Machine-learning estimates.

With ML-r2SCAN+rVV10, we obtain for the Zn(10$\bar{1}$0)–ML SnS$_2$ interface a unrelaxed work of separation of 0.54 J/m².